Estimated by a model fitted to DFT

compound & space group & system & method & remark & result \\
\hline
LaAlO3 & R-3c & Co migration by the interstitial mechanism, rhombohedral, charge 0 & estimated HSE06 & - & migration barrier 1.44 eV \\
rutile titanium dioxide & - & complex of a Ge atom occupying a Ti lattice site and a Lu atom occupying a Ti lattice site & ML-HSE06 & shallow levels aren't counted & (0/-1) defect level above the top of the valence band 0.43 eV \\
germanium & - & complex of S on a lattice site and Ni in an interstitial position & estimated HSE06 & - & binding energy for S$_{Ge}^{••}$ + Ni$_{i}^{×}$ → (S$_{Ge}$–Ni$_{i}$)$^{••}$ (positive means attraction) 0.1 eV \\
monoclinic HZO & Pc, monoclinic & complex of a W atom occupying a Hf lattice site and Cu in an interstitial position, alloy in an ordered configuration & estimated HSE06 & - & binding energy for W$_{Hf}^{×}$ + Cu$_{i}$′ → (W$_{Hf}$–Cu$_{i}$)′ (positive means attraction) 0.96 eV \\
polar orthorhombic hafnium oxide & Pca2$_1$, orthorhombic & complex of a Si atom occupying a Hf lattice site and Co in an interstitial position & ML-HSE06 & - & binding energy for Si$_{Hf}$′ + Co$_{i}^{×}$ → (Si$_{Hf}$–Co$_{i}$)′ (positive means attraction) 1.37 eV \\
cadmium telluride & - & complex of a Ca atom occupying a Cd lattice site and a vacancy on the Te sublattice & ML-estimated HSE06 & - & binding energy for neutral defects (positive means attraction) 0.36 eV \\
monoclinic zirconia & - & complex of a Cl atom occupying an O lattice site and a Zr-on-O antisite & ML-predicted HSE06 & shallow levels aren't counted & (+5/+3) defect level above the top of the valence band 2.91 eV \\
tetragonal germanium dioxide & - & complex of a Si atom occupying a Ge lattice site and Be in an interstitial position & ML-HSE06 & - & binding energy for neutral defects (positive means attraction) 0.18 eV \\
hexagonal lanthanum oxide & P$\bar{3}$m1, trigonal & complex of a Ga atom occupying a La lattice site and a vacancy on the O sublattice & ML-HSE06 & shallow levels aren't counted & (+1/0) defect level above the top of the valence band 3.86 eV \\
alpha-calcium fluoride & - & complex of a Be atom occupying a Ca lattice site and a Sb atom occupying a Ca lattice site & surrogate HSE06 & - & binding energy for neutral defects (positive means attraction) 0.5 eV \\
cubic scandium oxide & Ia$\bar{3}$, cubic & complex of a Si atom occupying an O lattice site and a Ta atom occupying a Sc lattice site & surrogate HSE06 & - & binding energy for Si$_{O}$′′ + Ta$_{Sc}^{•}$ → (Si$_{O}$–Ta$_{Sc}$)′ (positive means attraction) 1.83 eV \\
zinc-blende boron nitride & F$\bar{4}$3m, cubic & interstitial I (I$_{i}$) diffusion, q = -1 & estimated HSE06 & - & migration barrier 2.78 eV \\